Surrogate-model predictions

Cu(001) on ZrO2(210) (polar orthorhombic hafnia structure) / ML-estimated r²SCAN+rVV10 (remark: this method failed a lab check: a work of adhesion's change between two substrates) / W$_{sep}$: 1.17 J m-2
Ir(111)/Nb$_{2}$C(01$\bar{1}$1) / ML-estimated r²SCAN+rVV10 (remark: this method has passed no lab check, and failed one on pairs that react) / W$_{sep}$: 4.9 J m-2
Pnnm CuSe$_{2}$(010) deposited on Fm$\bar{3}$m NaH(100) / ML-estimated r²SCAN+rVV10 (remark: this method failed a lab check: work of separation) / W$_{sep}$: 0.36 J m-2
P3$_{1}$21 GaPO$_{4}$(0001) deposited on Fd$\bar{3}$m Ge(100) / ML-estimated r²SCAN+rVV10 / W$_{sep}$: 1.29 J m-2